These calculated values have been blurred a little, so none is exact.

Approximate r²SCAN+rVV10 predicts the work of separation W_sep for In(101)/B-terminated VB₂(0001) to be about 2.23 J/m2.
The binding energy Eb (Si_C (q = +1) + Cᵢ (q = +2) + h⁺ ⇌ (Si_C–Cᵢ) (q = +4), positive = bound) that approximate DFT-HSE06 assigns to a carbon–silicon defect pair (Cᵢ–Si_C) in 4H-silicon carbide (P6₃mc) (remark: Si_C–C_i(+4) has rearranged away from the named sites; Si_C–C_i(+4) may not be converged) is 5.3 eV.
For a magnesium–aluminum defect pair (Mg_Ti–Al_Ti) in anatase titanium dioxide (I4₁/amd) (remark: the host may rearrange around Al_Ti–Mg_Ti(0)), the binding energy Eb (neutral pair from neutral constituents, positive = bound) expected from approximate DFT-HSE06 is 1.66 eV.
In the approximate r²SCAN+rVV10 description of orthorhombic Al₄CO₄(010) with a cubic ScRh₃(111) overlayer (remark: this method failed a lab check: work of separation), the work of separation W_sep is 1.53 J/m2.
Checked the approximate r²SCAN (VASP, relaxed) n-SBH change for sample 2 of the Sn-doped a-Ti₀.₆₂Si₀.₃₈/Si contact (dopant on Si site 9 of the film, coordination shell of 8 Ti) and got about 0.11 eV.
Method: approximate DFT-r2SCAN; property: energy to move the dopant from the silicon interior to the Si₀.₅Ge₀.₅ interior; structure: carbon substituted for germanium or silicon at the interface of Si₀.₅Ge₀.₅ grown on Si(111) (1.95×10¹⁴ cm⁻²) (remark: the alloy is an ordered stand-in); value: 0.1 eV.
What does approximate DFT-r2SCAN give for the lowest calculated energy vs. the NN pair (charge 0, separation 4.65 Å) of a fluorine–calcium defect pair (F_O–Ca_La) in rhombohedral lanthanum aluminate (R3̄c)? 0.1 eV.
Result for Mg on Zn's site next to Si on Ga's site in InGaZnO4 (P2/m, an ordered alloy), approximate DFT-HSE06 level, binding energy Eb (Mg_Zn (q = 0) + Si_Ga (q = +1) ⇌ (Mg_Zn–Si_Ga) (q = +1), positive = bound): -0.06 eV.
At the approximate DFT-r2SCAN level, the lowest calculated energy vs. the NN pair (charge +1, separation 4.52 Å) for a vacancy–gallium defect pair (V_O–Ga_Ti) in rutile (titanium dioxide) (remark: sensitive to the host's soft mode) is about 0.0 eV.
For a vacancy–aluminum defect pair (V_O–Al_Zn) in IGZO (P2/m, ordered alloy structure), we find the approximate DFT-HSE06 binding energy Eb (neutral pair from neutral constituents, positive = bound) to be -0.64 eV.
As for Fm-3m Rb2PtCl6(110) on F-43m GaP(110), the CBO (film relative to the substrate) with approximate r²SCAN+rVV10 with HSE06 band edges comes out at -0.55 eV.
For a silicon–nitrogen defect pair (Si_Hf–N_O) in ferroelectric orthorhombic hafnium oxide, the lowest calculated energy vs. the NN pair (charge -1, separation 4.07 Å) expected from approximate DFT-r2SCAN is 0.45 eV.
For reference, the approximate DFT-HSE06 binding energy Eb (Fermi level at the conduction band minimum, positive = bound) for a vacancy–tin defect pair (V_O–Sn_Si) in quartz (silica) (P3₂21) (remark: the host may rearrange around Sn_Si–v_O(-2)) is 2.19 eV.
The predicted VBO (first layer relative to the second layer) for the junction between Si₀.₄₆₈₇₅Ge₀.₅Sn₀.₀₃₁₂₅ and Ge grown on Ge(110), using approximate HSE06+SOC, is -0.2 eV.
The predicted 2D migration barrier in the (1 0 0) plane for Pd migration by the interstitial mechanism in HfO2 (P21/c, monoclinic, charge +2), using approximate DFT-HSE06, is about 3.7 eV.
With approximate r²SCAN+rVV10 with HSE06 band edges, the CBO (top layer relative to the bottom layer) for 1L-GeBi₂Te₄/1L-BiTeI is 0.5 eV.
